Estimated by a model fitted to DFT

crystal, functional, remark, interfacial work of separation [J m⁻²]
Fm-3m HfB12(100) with an Ibam Ti6Ge5(010) overlayer, ML-r²SCAN+rVV10, -, 3.44
P63mc BeO(10-10) with an I4/mmm HfH2(101) overlayer, ML-r²SCAN+rVV10, this method failed a lab check: work of separation, 0.82
Fddd Sc2Se3(001) on F-43m CdSe(110), ML-r²SCAN+rVV10, -, 0.45
Fm-3m Ag(111) on Im-3m Cs(110), ML-r²SCAN+rVV10, -, 0.77